crystal  space group  system  functional  remark  result
Zr3Mo on amorphous Al2O3 with 4.5 O/nm² between them  -  -  ML-DFT (r2SCAN)  a learned potential made the glass  unrelaxed interfacial separation energy per unit area 2.88 J/m2
β-Al1.25In0.5Ga0.25O3/β-AlIn0.25Ga0.75O3 on β-Al0.75Ga1.25O3(010)  -  -  an ML model of a dielectric-dependent hybrid + SOC  this method failed a lab check  conduction band offset of the second layer with respect to the first layer 0.28 eV
monoclinic Rb$_2$BaHfO$_4$  #13  -  ML-hybrid DFT (HSE06)  -  static ε$_r$ 17.2
trigonal AgErTe$_2$  #156  at T = 300 K  ML-r²SCAN+rVV10  -  phonon thermal conductivity of the isotopically pure crystal 0.92 W/(m K)
tetragonal AcIr$_2$Zn$_4$  #136  -  ML-DFT (r2SCAN)  -  formation enthalpy -0.44 eV atom⁻¹
amorphous Cr41Ta29La21Nb9 oxide  -  -  ML-r²SCAN+rVV10  a learned potential made the glass  formation energy relative to the pure elements -2.87 eV atom⁻¹
tetragonal SO$_3$  #119  (0 0 1) surface plane  ML-DFT (r2SCAN)  -  γ$_{surf}$ 0.03 J/m2
LaSc$_{0.25}$In$_{0.75}$O$_3$/Sr$_{0.5}$Pb$_{0.5}$ZrO$_3$ heterojunction (substrate: LaScO$_3$(001))  -  -  an ML model of a dielectric-dependent hybrid + SOC  this method failed a lab check  valence band offset of the first layer with respect to the second layer -0.68 eV
monoclinic Sr$_3$Y$_5$Ni$_5$Te$_{15}$Pb$_2$  #12  (1 1 0) surface plane  ML-r²SCAN+rVV10  -  work function φ 4.48 eV
amorphous SiO$_2$ with a crystalline TaZr metal gate  -  -  ML-DFT (r2SCAN)  a learned potential made the glass  unrelaxed interfacial separation energy per unit area 3.06 J/m2
triclinic Zr$_2$GeSiO$_8$  #2  Ni interstitial defect  an ML model of the study of a defect (r²SCAN, against HSE06's band edges)  further charges may be stable  defect formation energy for a midgap Fermi level, minimized over the allowed atomic chemical potentials 2.97 eV
Ca2Ac2O7  R-3m  -  ML-r²SCAN+U  -  formation enthalpy -2.85 eV atom⁻¹
tetragonal GdMgIr$_4$Ga$_2$  #123  -  ML-DFT (r2SCAN)  -  intraband plasma frequency 4.38 eV
Fm-3m Ag(110) on Pnma BiCuS2(001)  -  -  ML-r²SCAN+rVV10 with HSE06 band edges  this method failed a lab check  barrier height Φ$_{Bn}$ -0.01 eV
triclinic BaTeF$_6$  #2  (1 0 $\bar{1}$) surface plane  ML-r²SCAN+rVV10  -  γ$_{surf}$ 0.35 J/m2
Ti4Pd20AgAu11Al4  P2/m  (001) surface  ML-DFT (r2SCAN)  -  OOH adsorption energy using the regularized-restored SCAN (r²SCAN) functional 4.31 eV